In place of calculations or measurements, all entries below give a machine-learned model's estimate of what the named method would yield. Some random noise has been added.

For reference, the ML-predicted HSE06 pairing energy (isolated neutral defects minus neutral pair, positive if bound) for Co on the Be sublattice and the Ni-on-Be substitution in adjacent positions in the wurtzite BeO lattice is 3.03 eV.
Next is substitutional Re on the Al site next to a single Zn interstitial in θ-Al2O3, where ML-predicted HSE06 puts the pairing energy (isolated neutral defects minus neutral pair, positive if bound) at about 0.6 eV.
Going by ML-predicted HSE06, the pair binding strength (energy by which the neutral pair lies below its separate neutral constituents) for the 1NN complex of Cr on the Zn sublattice with Ru on the Zn sublattice in wurtzite ZnO should be 1.48 eV.
Our ML-predicted HSE06 estimate of the binding energy (energy released when two neutral defects form a neutral pair) for a defect pair in ZrO2 with one Co atom in an interstitial position next to vanadium at an interstitial site is 0.0 eV.
The ML-predicted HSE06 value of the defect-defect binding energy for a pair of adjacent defects in cubic BN comprising the H_i defect and the Cu-on-B substitution (remark: all defects neutral) is about 4.23 eV.
Property: pair binding energy (neutral charge states, negative if unbound); system: the nearest-neighbour pair of Cl at a site normally held by O and one Te atom in place of a host O atom in fluorite CeO2; ML-predicted HSE06 value: 0.2 eV.
Based on ML-predicted HSE06, the neutral complex binding energy for one C atom in place of a host Mo atom paired with an extra Cu atom on the monolayer at nearest-neighbour distance in monolayer MoTe2 is estimated at 2.7 eV.
If ML-predicted HSE06 is used for the Cu interstitial as a nearest neighbour of Ta substituting for Si in SiC (P63mc), the resulting binding energy (cost of moving the two defects far apart, all species neutral) is 0.9 eV.
The binding energy (separated minus paired, all defects neutral) that ML-predicted HSE06 assigns to the first-neighbour pair formed by the N_i defect and an interstitial W atom in zinc-blende InP is 3.4 eV.
Result for B on the Zn sublattice as a nearest neighbour of the Ta_i defect in ZnS, ML-predicted HSE06 level, neutral binding energy (referenced to the two isolated neutral defects, positive if pairing is favoured): about 2.77 eV.
Question: For Co at an interstitial site paired with B at an interstitial site at nearest-neighbour distance in monoclinic ZrO2, what is the binding energy (drop in energy from two distant neutral defects to one neutral pair) in ML-predicted HSE06? Answer: about 0.49 eV.
For one Fe atom in an interstitial position directly beside Y on the Al sublattice in Al2O3 (R-3c), we find the ML-predicted HSE06 neutral-pair binding energy to be 0.7 eV.
